Formula & Symmetry & Method & α$_{el}$ [Å³ per formula unit] \\
\hline
trigonal PtO$_7$N$_2$ & No. 149 & ML-r2SCAN+rVV10 and HSE06 & 13 \\
tetragonal AgTbSnSe$_4$ (silver terbium tin selenide) & No. 82 & ML-HSE & 31 \\
rhombohedral Co$_2$S$_3$O$_{12}$ & No. 167 & ML-HSE & 25 \\
cubic Ca$_2$RuH$_6$ (calcium ruthenium hydride) & No. 225 & ML-HSE & 11 \\